Learned estimates of DFT results for real and hypothetical materials (not simulated directly):

Task: estimate the ML-HSE06+SOC result for In0.5Al0.4375Ga0.0625As/In0.4375Al0.5625As0.625P0.375 on InP(001) (remark: this method failed a lab check).
Answer: hole barrier from the first layer into the second 0.13 eV

Task: estimate the ML-r2SCAN with HSE06 band edges result for Sn on In's site in Ag2ZnIn2S5 in Cm (in the growth that favours it most) (remark: further charges may be stable).
Answer: formation energy with Fermi level in mid gap 0.34 eV